Surrogate-model predictions

ML-HSE06 predicts that interstitial P in the +3 charge state in HfO2 (P21/c) (monoclinic) has a migration barrier of 2.59 eV.
ML-estimated HSE06 gives one N atom in place of a host C atom directly beside interstitial Cu in 4H-SiC (P63mc) a binding energy for N_C(+1) + Cu_i(+1) → N_C–Cu_i(+2) of -0.45 eV.
surrogate HSE06 gives the Br_N-In_Ga pair in wurtzite GaN (P63mc) (remark: shallow levels aren't counted) a thermodynamic +2/0 level above the valence band of 2.81 eV.
surrogate HSE06 gives a Be interstitial paired with interstitial H in low quartz (SiO2) a binding energy in the neutral charge state of 1.63 eV.
surrogate HSE06 predicts that Pt migration by the interstitial mechanism in ZrO2 (P21/c) (monoclinic, charge +1) has a migration barrier of 2.88 eV.
estimated HSE06 predicts that Li substituting for Mg next to N at an interstitial site in rock-salt MgO has a binding energy (positive if they attract) (between neutral defects) of 3.02 eV.
ML-predicted HSE06 gives the Be_i defect paired with an interstitial Be atom at nearest-neighbour distance in beta-Ga2O3 (C2/m) (remark: shallow levels aren't counted) a +4/+2 level, VBM-referenced of 3.21 eV.
surrogate HSE06 gives Cu on Ga's site next to O on Sb's site in zinc-blende GaSb a charge-neutral pair binding energy of 1.08 eV.
ML-predicted HSE06 predicts that P substituting for Si as a nearest neighbour of In substituting for Si in zinc-blende SiGe (an ordered alloy) has a binding energy (positive if they attract) (between neutral defects) of 1.43 eV.
ML-HSE06 gives a complex of Ta on the Ti site and a F interstitial in anatase TiO2 a pair binding energy (Ta_Ti(+1) + F_i(-1) → Ta_Ti–F_i(0)) of 0.07 eV.
ML-estimated HSE06 gives substitutional Cu on the Zr site paired with F occupying one O site at nearest-neighbour distance in HfZrO4 (Pc) (an ordered alloy) (remark: shallow levels aren't counted) a 0/-1 level, VBM-referenced of 1.57 eV.
ML-HSE06 predicts that a Hf atom occupying a Cd site next to an I_Te substitution in zinc-blende CdTe (remark: shallow levels aren't counted) has an energy of the +3/+1 transition below the conduction band bottom of 0.53 eV.
ML-estimated HSE06 gives In on W's site next to Mn on W's site in 2H-WS2 (P63/mmc) a neutral-state association energy of 0.91 eV.
estimated HSE06 predicts that substitutional S on the O sublattice beside Lu at a Si site in orthorhombic Si2N2O (remark: shallow levels aren't counted) has a charge transition level (+3/+2) below the conduction band minimum of 5.92 eV.
surrogate HSE06 gives vanadium in an interstitial position complexed with a substitutional Te atom in Ge a binding energy of the complex (positive = bound) for Te$_{Ge}^{2+}$ + vanadium$_{i}^{0}$ + e⁻ -> (Te$_{Ge}$–vanadium$_{i}$)$^{+}$ of 0.64 eV.
estimated HSE06 predicts that Ta migration by the interstitial mechanism in LaAlO3 (R-3c) (rhombohedral, charge +5) has a migration barrier of 3.24 eV.